# Learned estimates of DFT results

Q: What does ML-r2SCAN+rVV10 give for ScZrSb2 in Pmma?
A: The ΔH_f is -1.0 eV/atom.